Machine-learning estimates, not calculations

## diamond-cubic Si [Fd$\bar{3}$m, No. 227], migration of the Nb$_{Si}$–V$_{Si}$ pair, charge state 0
ML-predicted r²SCAN results
migration barrier: 2.08 eV

## SnO [P4/nmm], Mo migration by the interstitial mechanism, tetragonal, charge +2
ML-r²SCAN results
migration barrier: 1.05 eV

## m-HfO$_{2}$, (C$_{O}$–Co$_{i}$) defect complex
ML-predicted HSE results
pairing energy for C$_{O}^{4+}$ + Co$_{i}^{2+}$ -> (C$_{O}$–Co$_{i}$)$^{6+}$ (isolated defects minus complex): -1.18 eV

## zincblende GaSb [F$\bar{4}$3m, No. 216], migration of the Ti$_{Ga}$–V$_{Ga}$ pair, charge state +1
ML-predicted r²SCAN results
migration barrier: 1.73 eV

## SiC [F-43m], Fe migration by the vacancy mechanism, 3C, on Si's site, paired with a vacancy of Si, charge -2
ML-r²SCAN results
migration barrier: 3.87 eV

## HfZrO$_{4}$ [Pc, No. 7], (C$_{O}$–Ca$_{Zr}$) defect complex, atomically ordered alloy
estimated HSE results
pairing energy for neutral defects (isolated defects minus complex): 4.99 eV

## rhombohedral LiTaO$_{3}$ [R3c, No. 161], interstitial As (As$_{i}$) diffusion, charge state +5
ML-estimated r²SCAN results
migration barrier: 2.42 eV

## bulk 2H-MoS$_{2}$ [P6$_{3}$/mmc, No. 194], interstitial Ni (Ni$_{i}$) diffusion, charge state +2
ML-estimated r²SCAN results
migration barrier: 1.08 eV